Q: What does ML-r2SCAN give for amorphous In64Zn26Mo10 oxide (remark: a learned potential made the glass)?
A: The static k value is 17.0.

Task: estimate the ML-r2SCAN+rVV10 result for HgGaBiSe (P63mc, hexagonal).
Answer: bare plasma frequency ωpl 0.89 eV

Task: estimate the ML-r2SCAN result for Ru3Au5 (P4/mmm).
Answer: formation enthalpy 0.15 eV per atom

Task: estimate the ML model of a learned potential result for a-Te76Ge24.
Answer: density (d) 5.34 g cm⁻³

Task: estimate the ML-r2SCAN+rVV10 result for TiS3 monolayer/ZrSiSe.
Answer: unrelaxed work of separation W_sep 0.31 J/m^2

Q: What does ML-HSE06 give for the (100) facet of Sr2PdO3 (Immm, orthorhombic) (from the bulk band edges)?
A: The valence band maximum below the vacuum level is 3.88 eV.

Task: estimate the ML-r2SCAN+rVV10 with HSE06 band edges result for P63/mmc CuScO2 (11-22) on a P42/mbc SeO2 (100) substrate.
Answer: valence band offset Ev(CuScO2) − Ev(SeO2) 2.65 eV

Q: What does ML-r2SCAN+rVV10 give for Pd (111)/Sn-terminated SrSnO3 (010) (remark: this method failed a lab check)?
A: The ideal work of separation is 1.81 J/m^2.

Q: What does ML-r2SCAN give for the (041) facet of MnPdVSe4 (Cm, monoclinic)?
A: The work function φ is 5.36 eV.

Q: What does ML-r2SCAN, quasi-harmonic to first order give for Ba4N23 (Pm-3n, cubic)?
A: The r²SCAN orientation-averaged coefficient of linear thermal expansion at 300 K is 26.8 ppm/K.

Q: What does ML-r2SCAN+rVV10 with HSE06 band edges give for S incorporated on the O sublattice (S_O) in GeO (P4/nmm, tetragonal) (remark: further charges may be stable)?
A: The trap level Et − Ev (0/+1) is 0.01 eV.

Task: estimate the ML-HSE06 result for F incorporated on the O sublattice (F_O) in PdSeO3 (P21/m, monoclinic) (remark: further charges may be stable).
Answer: trap level Et − Ev (-1/0) 1.67 eV

Q: What does ML-r2SCAN on a learned potential's paths give for interstitial Mg (Mg_i) diffusion in MgV2O6 (C2/m, monoclinic) (ion charge: 2, path: the easiest)?
A: The migration barrier is 0.57 eV.

Task: estimate the ML-r2SCAN+rVV10 result for Ti (0001)/MgB2 (10−11) (remark: this method failed a lab check).
Answer: ideal work of separation 3.94 J/m^2

Task: estimate the ML-r2SCAN result for Cu2WS7 (P21, monoclinic).
Answer: mh 2.66 m₀

Task: estimate the ML-r2SCAN+rVV10 result for Pm-3m SrTiO3(110) on Im-3m V(100), fit 3 (remark: this method failed a lab check).
Answer: ideal work of separation 2.43 J/m^2

Q: What does ML-r2SCAN give for the (112) facet of CaMg2N2 (Pnma, orthorhombic)?
A: The hydrogen adsorption energy calculated with the r²SCAN functional is -0.91 eV.

Task: estimate the ML-r2SCAN+rVV10 result for Cd2MnOSe2 (Pnma) (remark: without LO-TO splitting).
Answer: highest Γ-point phonon frequency 506 cm^-1

Task: estimate the ML-r2SCAN result for the zirconium–tellurium anti-site defect pair in Zr2Te (P63/mmc, hexagonal) (charge: 0).
Answer: formation energy of a pair of neighbouring anti-site defects 4.18 eV

Task: estimate the ML-r2SCAN result for a-La2O3-ZrO2 (36.1 mol% La2O3, balance ZrO2) (remark: a learned potential made the glass).
Answer: static k value 24.9

Q: What does ML-r2SCAN give for K3PaSn2O6 (P-3m1)?
A: The ε_inf is 3.85.

Q: What does ML-r2SCAN and r2SCAN+rVV10 give for HfTl2CdSn2Te4Se3 (P-42m, tetragonal)?
A: The ε_inf is 10.4.

Q: What does ML-r2SCAN+rVV10 give for the (211) facet of Mn2Zn11 (P4132, cubic)?
A: The surface energy is 1.37 J/m^2.

Q: What does ML-r2SCAN+rVV10 give for AgSbP2Te6 (R-3)?
A: The rigidity modulus is 11.3 GPa.

Task: estimate the ML-r2SCAN result for Hf2ZrO6 (I4/m).
Answer: ε_inf 3.93

Q: What does ML-r2SCAN with HSE06 band edges give for Pd5B2 on CdZnTe2(001) (remark: this method failed a lab check)?
A: The electron Schottky barrier is 0.75 eV.

Q: What does ML-r2SCAN give for a-Al2O3-HfO2-TeO2 (35.1 mol% Al2O3 and 18.9 mol% TeO2, balance HfO2) (remark: a learned potential made the glass)?
A: The static k value is 13.3.

Task: estimate the ML-r2SCAN with hybrid band edges result for amorphous Ti0.7Si0.3O1.45N0.36/GaN (remark: a learned potential made the glass; this method failed a lab check).
Answer: electron tunneling barrier 0.86 eV

Q: What does ML-r2SCAN give for the (310) facet of CdBe2Se3 (Cmc21, orthorhombic)?
A: The surface energy is 0.40 J/m^2.

Q: What does ML-r2SCAN give for ordered Cs3In0.5Ga0.5Sb2 (P21/m, monoclinic) (remark: without LO-TO splitting)?
A: The highest Γ-point phonon frequency is 229 cm^-1.

Q: What does ML-r2SCAN+rVV10 give for Nd3Sc4Al3Te8 (P3m1, trigonal)?
A: The formation enthalpy is -1.24 eV per atom.

Q: What does ML-r2SCAN+rVV10 give for the (0001) facet of Ti5V6O16 (R-3m, rhombohedral)?
A: The work function φ is 3.45 eV.